CaLa2B10O19 in C2, Ca migration by the vacancy mechanism, charge: 2, path: the easiest | ML-r²SCAN on a learned potential's paths | migration barrier: 3.5 eV
ScB2 on BP(001) | ML-r²SCAN with HSE06 band edges (remark: this method failed a lab check) | electron barrier: 0.9 eV
La2ScAlO6 in P21/c | ML-r2SCAN meta-GGA | electronic permittivity: 4.5
(100) NaBeAsO4 surface in I-4 | ML-RPBE | adsorption energy of CO by RPBE: -0.4 eV
Tl4Ga4Se7S7 in I-42m | ML-r²SCAN+rVV10 | mean electron effective mass: 0.8 electron masses
MgCr2O4 in P4122 | ML-r2SCAN meta-GGA | mean linear thermal expansion at 300 K: 5 ppm/K
interface of In0.6875Al0.3125As with GaAs, coherently strained to (001)-oriented In0.6875Ga0.3125As | ML-HSE06 + spin-orbit coupling (remark: this method failed a lab check) | hole barrier from the first layer into the second: -0.4 eV
Ac2GeTe5 in P-1 | ML-r²SCAN+rVV10 | bulk modulus: 35 GPa
Ca2RuO4 in I4/mmm | ML-r2SCAN meta-GGA | estimated band gap: 0.0 eV
Sr5ScAlSe9S5 in R3m | ML-r²SCAN and r²SCAN+rVV10 | static dielectric constant: 13
NaTe4Mo18Bi4 in P4/mmm | ML-r2SCAN meta-GGA | bulk modulus: 73 GPa
Mg3Sb2(0001)/MgF2(100) junction | ML-r²SCAN+rVV10 (remark: this method failed a lab check) | work of separation: 0.5 J/m²
PtZrS4 in P2/m, (10-1) surface | ML-r²SCAN+rVV10 | ionization potential: 6.2 eV
(010) CuB2O4 surface in P-1, from the bulk band edges | ML-HSE06 hybrid DFT | ionization potential: 8.5 eV
Ni2PdSn4 in C2/m | ML-r2SCAN meta-GGA | plasma frequency: 5.5 eV
amorphous Te0.8Si0.13Sb0.07 | ML-r²SCAN+rVV10 (remark: a learned potential made the glass) | density: 5.3 g/cm³
ZnIn2VO6 in P1, at 300 K | ML-r²SCAN+U | isotopically pure lattice thermal conductivity: 6 W/(m K)
amorphous S0.49Ge0.26As0.25 | ML-r²SCAN+D3 (remark: a learned potential made the glass) | formation energy: -0.1 eV/atom
RuAl–3C-SiC(001) interface | ML-r²SCAN with HSE06 band edges (remark: this method failed a lab check) | electron barrier: 0.7 eV
(11-20) NaBSe2 surface in R-3c, from the bulk band edges | ML-r2SCAN meta-GGA | ionization potential: 4.8 eV
In9As2PS9 in P-1 | ML-HSE06+D3 | estimated band gap: 1.6 eV
(210) Ga2CS surface in Pna21 | ML-r2SCAN meta-GGA | ionization potential: 5.6 eV
Li2CaUSe4 in P2/m | ML-r2SCAN meta-GGA | bulk modulus: 40 GPa
ZrPdPtAu in F-43m | ML-OFR2 | formation energy: -0.7 eV per atom